Output of a DFT surrogate for real and hypothetical materials (not simulated directly)

ML-DFT-r2SCAN gives As<sub>2</sub>TeSe<sub>2</sub> (space group C2/m) an electronic permittivity by r2SCAN of 17.6. ML-DFT-HSE06 gives the (100) facet of GeO<sub>2</sub> (germanium dioxide) (space group P2<sub>1</sub>/c) (from the bulk band edges) an ionization potential of 9.55 eV. ML-DFT-r2SCAN predicts that yttrium iridium germanide (YIr<sub>2</sub>Ge<sub>3</sub>) (space group R3c) has a plasma frequency of 2.98 eV. ML-HSE06+D3 gives Mg<sub>5</sub>TeSe<sub>3</sub>S (space group R3m) an estimated band gap of 1.42 eV. ML-HSE06 + spin-orbit coupling gives the AlGaN (Al content 93.75%)/InGaN (In content 37.5%) heterojunction (substrate: GaN(0001)) (remark: this method failed a lab check) an electron barrier from the first layer into the second of -1.58 eV. ML-r2SCAN+rVV10 predicts that C<sub>18</sub>H<sub>10</sub>BrFNNiSe<sub>10</sub> (space group P1) has a formation energy of 0.08 eV/atom. ML-DFT-r2SCAN gives nickel gold oxide (NiAu<sub>2</sub>O<sub>4</sub>) (space group R3) (remark: without LO-TO splitting) a highest zone-center phonon of 647 cm-1. ML-r2SCAN+U predicts that cobalt plutonium fluoride (CoPuF<sub>6</sub>) (space group R-3) has a shear modulus of 20.9 GPa. ML-r2SCAN+rVV10 gives Rb<sub>2</sub>CeIrCl<sub>4</sub>F<sub>5</sub> (space group P-1) a hole mass of 12.5 m_e. ML-DFT-HSE06 gives the (010) surface of WO3 (space group Ama2) (from the bulk band edges) an ionization potential of 9.03 eV. ML-r2SCAN+D3 predicts that amorphous As30Ge12Te58 (remark: a learned potential made the glass) has a formation energy of 0.10 eV/atom. ML-DFT-r2SCAN predicts that a neutral tin vacancy defect (Vac<sub>Sn</sub>) in intermetallic BaPd<sub>2</sub>Sn<sub>2</sub> (space group P4/nmm) (Sn-rich growth conditions) has a formation energy of 1.58 eV. ML-DFT-r2SCAN predicts that Th5Fe3NiN6 (space group C2/m) has a plasma frequency of 1.84 eV. ML-DFT-r2SCAN predicts that Y2Se2S7 (space group P2/c) has an electronic permittivity of 6.43. ML-DFT-r2SCAN predicts that Si<sub>0.58</sub>Ta<sub>0.42</sub>O<sub>x</sub>N<sub>y</sub> glass (N/(N+O) = 0.07) (remark: a learned potential made the glass) has a formation energy of -2.76 eV/atom. ML-r2SCAN+rVV10 gives amorphous Si31Hf26Ga24Sn19 oxide (remark: a learned potential made the glass) a formation energy of -2.67 eV/atom. ML-r2SCAN+rVV10 gives Si<sub>2</sub>O(PO<sub>4</sub>)<sub>2</sub> (space group P1) a bulk modulus of 50.7 GPa. ML-r2SCAN, quasi-harmonic to first order predicts that hafnium nickel arsenide (HfNiAs<sub>2</sub>) (space group Pnma) has a mean linear thermal expansion at 300 K by r2SCAN of 11.3 10⁻⁶/K. ML-r2SCAN+rVV10 predicts that PbO(001) with a Ga(010) overlayer (remark: this method failed a lab check) has a work of separation of 0.43 J/m². ML-r2SCAN+rVV10 gives the (010) facet of GaVO<sub>4</sub> (gallium vanadate) (space group P2/c) an ionization potential of 7.98 eV. ML-r2SCAN with HSE06's shift predicts that Al<sub>0.5</sub>B<sub>0.28</sub>Zr<sub>0.15</sub>Ca<sub>0.07</sub>O<sub>1.54</sub> glass (remark: a learned potential made the glass; this method failed a lab check) has an estimated Tauc gap of 5.70 eV. ML-DFT-r2SCAN predicts that W3Ir (space group Pmmn) has a plasma frequency of 5.15 eV. ML-DFT-r2SCAN predicts that the (10-11) facet of Sn<sub>3</sub>As<sub>2</sub>S<sub>6</sub> (space group P-3) has a surface energy of 0.14 J/m2. ML-r2SCAN+U+rVV10 gives cesium potassium manganese iodide (CsKMnI<sub>4</sub>) (space group P2<sub>1</sub>/m) an estimated band gap of 3.71 eV. ML-r2SCAN+rVV10 gives I-42d AgInS2(103) on P63/mmc GaSe(0001) (remark: this method failed a lab check) a work of separation of 0.22 J/m². ML-DFT-r2SCAN predicts that the TaPt<sub>2</sub>/Si(001) interface, with interfacial In has an interface energy of 0.45 J/m². ML-DFT-r2SCAN gives a neutral cobalt vacancy defect (Vac<sub>Co</sub>) in intermetallic CoPt<sub>3</sub>Cu<sub>2</sub> (space group P4/mmm) (Co-rich growth conditions) a formation energy of 1.32 eV. ML-DFT-HSE06 gives Dy<sub>2</sub>YCu<sub>2</sub>Sn<sub>3</sub>Rh (space group P-6m2) (remark: 4f levels left out) an estimated band gap of 0.00 eV. ML-r2SCAN with hybrid band edges gives a B<sub>0.8</sub>Ge<sub>0.2</sub>O<sub>1.37</sub>N<sub>0.15</sub>/Si stack (remark: a learned potential made the glass; this method failed a lab check) an electron barrier of 2.72 eV. ML-r2SCAN+rVV10 with HSE06 band edges gives chromium on the selenium site (Cr<sub>Se</sub>) in rubidium chromium selenide (RbCrSe<sub>2</sub>) (space group R3m) (at the chemical potential limit most favorable to the defect) (remark: further charges may be stable) a formation energy with Fermi level in mid gap of 2.53 eV. ML-DFT-r2SCAN predicts that the (013) facet of intermetallic Sc<sub>12</sub>Al<sub>6</sub>Ag<sub>2</sub>Ru (space group Amm2) has a surface energy of 1.44 J/m2. ML-DFT-r2SCAN gives the (110) facet of Sc<sub>2</sub>SiO<sub>5</sub> (scandium oxyorthosilicate) (space group Pnnm) an ionization potential of 7.27 eV.